At the ML-r²SCAN level, crystalline W3ZrN4 on amorphous ZrO2 (remark: a learned potential made the glass) shows a work per unit area to separate the interface without relaxation of 1.60 J/m². At the ML-r²SCAN+rVV10 level, Ba₄Ra₂MgZn₂Bi₁₅ (P2₁/m) shows an ω_p of 3.07 eV. At the ML-r²SCAN level, Na₂AmAtO₆ (R3̄) (temperature: 300) shows a mean κ_lat at 300 K with no phonon–isotope scattering (r2SCAN phonon BTE) of 2.32 W/mK. According to ML-r²SCAN, the (110) facet of Ba₅NbTlSnO₁₁ (Cc) has a valence band maximum below the vacuum level of 4.19 eV.